Surrogate-model predictions for materials that may not exist.

formula & theory & remark & valence offset (film less substrate) [eV] \\
\hline
orthorhombic Ca$_{2}$SiO$_{4}$ (100) on an orthorhombic Ge$_{2}$ON$_{2}$ (110) substrate & ML-r2SCAN+rVV10 with HSE06 band edges & - & -0.2 \\
rhombohedral RbLuSe$_{2}$ (0001) on an orthorhombic Zn$_{2}$SnO$_{4}$ (001) [spinel (100)] substrate & ML-r2SCAN+rVV10 with HSE06 band edges & - & 2.5 \\
Pnnm FeSe2(101) on C2/m As2Te3(100) & ML-r2SCAN+rVV10 with HSE06 band edges & - & -0.3 \\
monoclinic ZrO$_{2}$ (11-1) on a cubic YPtSb (110) substrate & ML-r2SCAN+rVV10 with HSE06 band edges & - & -4.2 \\
cubic Ba$_{2}$MgWO$_{6}$ (100) on a cubic Ge (110) substrate, fit 2 & ML-r2SCAN+rVV10 with HSE06 band edges & - & -3.1 \\
cubic Gd$_{2}$Ti$_{2}$O$_{7}$ (100) on a monoclinic As$_{2}$S$_{3}$ (010) substrate & ML-r2SCAN+rVV10 with HSE06 band edges & 4f levels left out & -1.6 \\
tetragonal WO$_{3}$ (001) on a tetragonal In$_{2}$S$_{3}$ (001) substrate & ML-r2SCAN+rVV10 with HSE06 band edges & - & -1.8 \\
Fd-3m C(111) on F-43m GaSb(111)A & ML-r2SCAN+rVV10 with HSE06 band edges & - & -1.0 \\
cubic CdS (110) on a trigonal CaI$_{2}$ (0001) substrate & ML-r2SCAN+rVV10 with HSE06 band edges & - & 0.5 \\
orthorhombic FeSe$_{2}$ (101) on an orthorhombic ZnSiN$_{2}$ (010) substrate, fit 2 & ML-r2SCAN+rVV10 with HSE06 band edges & - & 1.5 \\
cubic NaCl (100) on a cubic Cu$_{3}$TaTe$_{4}$ (100) substrate & ML-r2SCAN+rVV10 with HSE06 band edges & - & -3.1 \\
Pmn21 Cu2MgSiSe4(010) on P-6m2 InSe(0001) & ML-r2SCAN+rVV10 with HSE06 band edges & - & 0.0 \\